# Estimates from a network trained on simulations for possibly hypothetical materials

* tetragonal Fe2RuSn [P4/mmm, No. 123]: ML-DFT (r2SCAN) cohesive energy of the solid 4.65 eV per atom
* SnGe [Fm-3m]: ML-DFT (r2SCAN) cohesive energy of the solid 3.40 eV per atom
* monoclinic AgAuTe4 [P2/m, No. 10]: ML-r²SCAN+rVV10 cohesive energy of the solid 2.88 eV per atom
* orthorhombic Ag3S4 [Cmmm, No. 65]: ML-r²SCAN+rVV10 cohesive energy of the solid 3.10 eV per atom
* orthorhombic Hf3Ti2Cu3 [Immm, No. 71]: ML-DFT (r2SCAN) cohesive energy of the solid 5.11 eV per atom
* orthorhombic BaPt2Si [Cmcm, No. 63]: ML-DFT (r2SCAN) cohesive energy of the solid 5.51 eV per atom
* orthorhombic Hf26Nb2Mo4Zn19As13 [Pmmm, No. 47]: ML-DFT (r2SCAN) cohesive energy of the solid 4.72 eV per atom
* triclinic SrTlCdGeCl8 [P-1, No. 2]: ML-r²SCAN+rVV10 cohesive energy of the solid 3.25 eV per atom
* tetragonal V2WSe6 [P4_2/mnm, No. 136]: ML-DFT (r2SCAN) cohesive energy of the solid 4.29 eV per atom
* orthorhombic LaWReSi2C [Pmmm, No. 47]: ML-DFT (r2SCAN) cohesive energy of the solid 6.56 eV per atom
* monoclinic Sr4AgGe2 [C2/m, No. 12]: ML-DFT (r2SCAN) cohesive energy of the solid 3.03 eV per atom
* triclinic PbBrF [P1, No. 1]: ML-DFT (r2SCAN) cohesive energy of the solid 3.34 eV per atom
* trigonal Ba3Cu2Zn2As4 [P-3m1, No. 164]: ML-r²SCAN+rVV10 cohesive energy of the solid 3.62 eV per atom
* tetragonal Ca2AlZnSi4Pt3W3 [P-4m2, No. 115]: ML-DFT (r2SCAN) cohesive energy of the solid 5.52 eV per atom
* rhombohedral Ca5Ge3Zr8O24 [R3, No. 146]: ML-DFT (r2SCAN) cohesive energy of the solid 6.61 eV per atom
* monoclinic Ga(AsO3)2F [P2_1/c, No. 14]: ML-r²SCAN+rVV10 cohesive energy of the solid 4.34 eV per atom
* LaIr7Ge2 [I4/mmm]: ML-DFT (r2SCAN) cohesive energy of the solid 6.38 eV per atom
* rhombohedral La8Sr3TlBi12 [R3m, No. 160]: ML-DFT (r2SCAN) cohesive energy of the solid 3.83 eV per atom
* C13H13FV2OS [P-1]: ML-r²SCAN+rVV10 cohesive energy of the solid 5.06 eV per atom
* ZnGa2HfO6 [Pna21]: ML-DFT (r2SCAN) cohesive energy of the solid 5.56 eV per atom
* trigonal Sn3As2P4Ru3 [P3m1, No. 156]: ML-r²SCAN+rVV10 cohesive energy of the solid 4.45 eV per atom
* orthorhombic Gd3MoO4Br4 [Amm2, No. 38]: ML-r²SCAN+rVV10 cohesive energy of the solid 5.82 eV per atom
* orthorhombic K2HgCl4·H2O [Pbam, No. 55]: ML-DFT (r2SCAN) cohesive energy of the solid 2.94 eV per atom
* orthorhombic ZnGa2MnO6 [Imm2, No. 44]: ML-DFT (r2SCAN) cohesive energy of the solid 4.74 eV per atom
* LiHgZn2AlS5 [P1]: ML-r²SCAN+rVV10 cohesive energy of the solid 3.47 eV per atom
* orthorhombic PtAsSb [Pbca, No. 61]: ML-r²SCAN+rVV10 cohesive energy of the solid 4.56 eV per atom
* KLiWO4 [Cc]: ML-DFT (r2SCAN) cohesive energy of the solid 5.51 eV per atom
* Co3Cr9Si [P-1]: ML-DFT (r2SCAN) cohesive energy of the solid 3.77 eV per atom
* rhombohedral CrMn4Fe10Si5 [R-3m, No. 166]: ML-DFT (r2SCAN) cohesive energy of the solid 4.49 eV per atom
* orthorhombic PaAu [Cmcm, No. 63]: ML-DFT (r2SCAN) cohesive energy of the solid 5.42 eV per atom
* YAgGa2Al [I-4m2]: ML-DFT (r2SCAN) cohesive energy of the solid 3.76 eV per atom
* triclinic GdBiV6O18 [P1, No. 1]: ML-DFT (r2SCAN) cohesive energy of the solid 5.83 eV per atom